Properties predicted by machine learning for known or invented materials:

Compound, Method, Unrelaxed work of separation W_sep [J m-2]
monolayer ZrNCl on WSi2(110), ML-r²SCAN+rVV10, 0.4
monolayer BiOBr on PtTe, ML-r²SCAN+rVV10, 0.2
ML BiOBr contacted by IrTe₂, ML-r²SCAN+rVV10, 0.2
monolayer SnO on Ti(11-20), ML-r²SCAN+rVV10, 3.0
ML GaSe contacted by Cu₃Au (111), ML-r²SCAN+rVV10, 0.6
monolayer MoS2 on CuZn(110), ML-r²SCAN+rVV10, 0.7
ML BiOI contacted by PtTe, ML-r²SCAN+rVV10, 0.2
ML MoSSe (S side down) contacted by In (001), ML-r²SCAN+rVV10, 0.5
ML BiOBr contacted by Rh (100), ML-r²SCAN+rVV10, 0.8
ML GeSe contacted by Cu (110), ML-r²SCAN+rVV10, 1.8
ML SnO contacted by NiSi₂ (110), ML-r²SCAN+rVV10, 0.9
ML MoSSe (S side down) contacted by Ir (100), ML-r²SCAN+rVV10, 1.9
monolayer Bi2Te3 on Bi(01-12), ML-r²SCAN+rVV10, 0.3
ML WSSe (Se side down) contacted by Zn (0001), ML-r²SCAN+rVV10, 0.4
ML ZrNCl contacted by TiS₂, ML-r²SCAN+rVV10, 0.2
monolayer phosphorene on Rh(111), ML-r²SCAN+rVV10, 3.8
ML Bi₂Se₃ contacted by Cu (110), ML-r²SCAN+rVV10, 1.6
monolayer WSe2 on Mo(100), ML-r²SCAN+rVV10, 1.5
ML SnS contacted by NbS₂, ML-r²SCAN+rVV10, 0.5
ML InSe contacted by Ru (101̄1), ML-r²SCAN+rVV10, 3.6
ML phosphorene contacted by Sb (011̄2), ML-r²SCAN+rVV10, 0.4
ML ZrS₃ contacted by Tl (0001), ML-r²SCAN+rVV10, 0.5
ML ZrSe₂ contacted by VSe₂, ML-r²SCAN+rVV10, 0.3
ML MoSe₂ contacted by AuIn₂ (111), ML-r²SCAN+rVV10, 0.4
ML PtS₂ contacted by VN (100), ML-r²SCAN+rVV10, 0.9
monolayer BiOCl on TiSe2, ML-r²SCAN+rVV10, 0.2
monolayer ZrSe3 on Tl(0001), ML-r²SCAN+rVV10, 0.9
ML PtSe₂ contacted by VSe₂, ML-r²SCAN+rVV10, 0.3
ML WSSe (S side down) contacted by TiS₂, ML-r²SCAN+rVV10, 0.3
ML h-BN contacted by Hf (0001), ML-r²SCAN+rVV10, 1.5
ML SnO contacted by TaSe₂, ML-r²SCAN+rVV10, 0.2
monolayer SnO on Y(0001), ML-r²SCAN+rVV10, 1.3